Read every value below as a machine-learned estimate of what the stated method would give, not as a calculation or measurement. Some random noise has been added.

In the case of the Ga(010)/Ta-ended TaN(10-11) (tungsten carbide structure) boundary decorated with 1.10 ML of B (remark: this method has passed no lab check, and failed one on pairs that react), the work of separation (relaxed separated slabs minus the joined interface, per unit area, with the impurity on its preferred side) from ML-r2SCAN+rVV10 is 2.92 J/m².
For the work of separation after relaxation of wurtzite-type AlN(11-20) coated with Sb(0001), with S at 3/4 monolayer coverage at the boundary (remark: this method failed its lab check), ML-r2SCAN+rVV10 yields 0.6 J/m².
The short answer is that the ML-r2SCAN relaxed film-substrate work of separation for Cr(110) in contact with C-ended WC(0001) (tungsten carbide structure) across an interface containing 13.7 atoms of Cl per square nanometre (remark: not checked against measurements) is 1.2 J/m².
The ML-r2SCAN prediction for the relaxed work of separation of In(101) on rock salt-type SrO(001) with a sheet density of 1.3e15 C atoms per cm² between them (remark: not checked against measurements) is about 0.20 J/m².
For the relaxed separation work (lower of the values for leaving the impurity on the film or on the substrate) of litharge-type SnO(001) covered first with S at 6.2 atoms per nm² and then with Sn(100) (remark: not checked against measurements), ML-r2SCAN yields 0.0 J/m2.
Checked the ML-r2SCAN relaxed adhesion energy (work per area to split the interface, minimized over which surface keeps the impurity) for the Ir(111)-on-rhenium diboride-type ReB2(10-10) interface carrying Si at a dose of 4.6e14 cm^-2 (remark: not checked against measurements) and got about 2.9 J/m2.
In ML-r2SCAN+rVV10, the interfacial work of separation (both surfaces relaxed, impurity retained by the one that binds it more strongly) associated with the Ir(001)-on-rutile-type TiO2(100) interface carrying 9.9 atoms of Cl per square nanometre (remark: this method failed a lab check: a work of adhesion's change between two substrates) is about 0.58 J/m2.
The ML-r2SCAN+rVV10 prediction for the relaxed work of separation of rutile-type TiO2(101) coated with Pd(111), with S impurities at 6.0e14 cm⁻² at the boundary (remark: this method failed a lab check: a work of adhesion's change between two substrates) is 0.58 J/m2.
The ML-r2SCAN+rVV10 value of the relaxed separation work for a layer of Ir(111) on a substrate of YTaO4(010) (M′-fergusonite structure) with 2.5 Ti atoms per square nanometre sandwiched between them (remark: this method failed a lab check: a work of adhesion's change between two substrates) is 1.4 J/m².
Method: ML-r2SCAN+rVV10; property: separation energy per unit area (after relaxation, impurity kept on the side that minimizes the energy); structure: the Cr(110)/LiTaO3(10-10) (lithium niobate structure) interface after the addition of 5.0e14 atoms/cm² of F (remark: this method failed a lab check: a work of adhesion's change between two substrates); value: 1.35 J/m².
The ML-r2SCAN work of separation (relaxed, with the impurity staying on whichever surface gives the lower energy) for Sc(0001) bonded to MgAl2O4(001) (spinel structure) with 11.5 atoms/nm² of O in between (remark: not checked against measurements) is 1.39 J/m².
The value we adopt for the ML-r2SCAN work of separation (relaxed, with the impurity staying on whichever surface gives the lower energy) of Ir(111) on baddeleyite-type ZrO2(001) with a sheet density of 2.5e14 F atoms per cm² trapped beneath the film (remark: not checked against measurements) is about 1.1 J/m2.
The short answer is that the ML-r2SCAN interfacial work of separation for Al(001) in contact with rhenium diboride-type ReB2(10-10) across an interface containing an amount of O equivalent to 3/4 ML (remark: not checked against measurements) is 1.8 J/m².
